Values estimated by a neural network:

Calculations on BaSi6C4N4 [C2] with ML-r²SCAN yield a maximum longitudinal piezoelectric strain coefficient of 1.8 pC/N. With ML-r²SCAN, we obtain for SnRaK2Te4 [I-42m] a maximum longitudinal piezoelectric strain coefficient of 18.7 pC/N. With ML-r²SCAN, we obtain for Sr3TaO8 [I-42m] a maximum longitudinal piezoelectric strain coefficient of 10.9 pC/N. With ML-r²SCAN, we obtain for SrNb2O6 [C2221] a maximum longitudinal piezoelectric strain coefficient of 0.8 pC/N. Calculations on ordered Mg0.5Zn0.5Se [I-42d] with ML-r²SCAN yield a maximum longitudinal piezoelectric strain coefficient of 2.5 pC/N. With ML-r²SCAN, we obtain for BeCd3O4 [I-42m] a maximum longitudinal piezoelectric strain coefficient of 12.5 pC/N. With ML-r²SCAN, we obtain for Ag2Ga3AlTe3Se4 [I-4] a maximum longitudinal piezoelectric strain coefficient of 2.9 pC/N. Calculations on NaMgZnAlS4 [P-42c] with ML-r²SCAN yield a maximum longitudinal piezoelectric strain coefficient of 5.5 pC/N. Calculations on GeTaO4 [Fmm2] with ML-r²SCAN yield a maximum longitudinal piezoelectric strain coefficient of 6.7 pC/N. Calculations on CuBeMn6Se4S4 [P-43m] with ML-r²SCAN yield a maximum longitudinal piezoelectric strain coefficient of 2.8 pC/N. With ML-r2SCAN+rVV10 and r2SCAN, we obtain for Zn3AsSe4I [P6_3mc] a maximum longitudinal piezoelectric strain coefficient of 2.7 pC/N. With ML-r²SCAN, we obtain for CrMg2CaN4 [Pmn2_1] a maximum longitudinal piezoelectric strain coefficient of 11.2 pC/N. Calculations on LaTeCl [P63mc] with ML-r2SCAN+rVV10 and r2SCAN yield a maximum longitudinal piezoelectric strain coefficient of 9.4 pC/N. Calculations on ordered CaTe0.8Se0.2 [P3m1] with ML-r2SCAN+rVV10 and r2SCAN yield a maximum longitudinal piezoelectric strain coefficient of 26.9 pC/N. With ML-r²SCAN, we obtain for Sc2Na2O2TeS [P4mm] a maximum longitudinal piezoelectric strain coefficient of 7.8 pC/N. With ML-r²SCAN, we obtain for PdYP [F-43m] a maximum longitudinal piezoelectric strain coefficient of 6.6 pC/N.